These calculated values have been blurred a little, so none is exact

## α-Al$_2$O$_3$, substitutional C on the O site paired with substitutional Ga on the Al site
approximate DFT-HSE06 results
transition level below conduction band (+2/0): 4.98 eV

## wurtzite GaN (P63mc), Si on Ga's site next to interstitial N
approximate DFT-HSE06 results
transition level above valence band (+1/0): 1.67 eV

## alpha-quartz SiO$_2$, substitutional Ga on the Si site paired with K at an interstitial site
approximate DFT-HSE06 results
transition level below conduction band (+1/0): 6.83 eV

## MgO (Fm$\bar{3}$m), substitutional Ga on the Mg site paired with H at an interstitial site
approximate DFT-HSE06 results
binding energy (positive if they attract) (Ga_Mg(+1) + H_i(+1) → Ga_Mg–H_i(+2)): -0.33 eV

## monoclinic HfO2 (P21/c), Nb on Hf's site next to interstitial F
approximate DFT-HSE06 results
remark: Nb_Hf–F_i can rearrange into a lower defect; F_i can rearrange into a lower defect
binding energy (positive if they attract) (Nb_Hf(-1) + F_i(-1) → Nb_Hf–F_i(-2)): -0.27 eV

## 4H-SiC (P6$_3$mc), substitutional Mg on the Si site paired with H at an interstitial site
approximate DFT-HSE06 results
binding energy (positive if they attract) (Mg_Si(-2) + H_i(+1) → Mg_Si–H_i(-1)): 2.3 eV

## zinc blende GaAs (F$\bar{4}$3m), substitutional N on the As site paired with substitutional Si on the As site
approximate DFT-HSE06 results
binding energy (positive if they attract) (between neutral defects): -0.41 eV

## ordered Hf$_{0.5}$Zr$_{0.5}$O$_2$ (Pc), substitutional Sr on the Hf site paired with substitutional Ta on the Hf site, long-range-ordered alloy
approximate DFT-HSE06 results
binding energy (positive if they attract) (Sr_Hf(-2) + Ta_Hf(-1) → Sr_Hf–Ta_Hf(-3)): 0.04 eV

## w-AlN, substitutional Hf on the Al site paired with an Al monovacancy
approximate DFT-HSE06 results
remark: v_Al can rearrange into a lower defect
binding energy (positive if they attract) (Hf_Al(+1) + v_Al(-2) → Hf_Al–v_Al(-1)): 1.73 eV

## m-ZrO$_2$, substitutional Sr on the Zr site paired with H at an interstitial site
approximate DFT-HSE06 results
binding energy (positive if they attract) (Sr_Zr(-2) + H_i(+1) → Sr_Zr–H_i(-1)): 0.45 eV

## ordered Si$_{0.5}$Ge$_{0.5}$ (F$\bar{4}$3m), Co$_\text{i}$ diffusion, ordered zinc-blende, net charge 0, unpaired electrons: 1
approximate DFT-HSE06 results
remark: The lowest form's or the saddle's largest moves, in the smaller cell and then in HSE06, add up to over 0.8 Å, so HSE06's value is less sure; In HSE06 the form with 3 unpaired electrons is 0.11 eV lower, and its own barrier is 0.89 eV
migration barrier (in all three dimensions): 0.49 eV

## h-BN (P63/mmc), Be on B's site next to C on N's site
approximate DFT-HSE06 results
transition level above valence band (-1/-2): 3.85 eV

## diamond cubic Si (Fd$\bar{3}$m), substitutional Ge paired with substitutional Pt
approximate DFT-HSE06 results
binding energy (positive if they attract) (Ge_Si(0) + Pt_Si(+1) → Ge_Si–Pt_Si(+1)): -0.59 eV

## MoS$_2$ (P6$_3$/mmc), Zn$_\text{i}$ diffusion, bulk 2H, doubly positive
approximate DFT-r2SCAN results
migration barrier (within the (0 0 1) plane): 0.29 eV

## C (Fd$\bar{3}$m), Si–vacancy pair
approximate DFT-HSE06 results
binding energy (positive if they attract) (Si_C(0) + v_C(-1) → Si_C–v_C(-1)): 5.57 eV

## bixbyite In2O3 (Ia-3), Hf on In's site next to Zn on In's site
approximate DFT-HSE06 results
transition level above valence band (+1/0): 0.58 eV